At the ML-r2SCAN+U level, Ba3Mn3FeRuO12 [C2/m] shows a longitudinal wave velocity of 6.03 km/s.
According to ML-r2SCAN meta-GGA, GdMnSi [P4/nmm] has an rms electron group velocity at EF of 2.37 ×10⁵ m/s.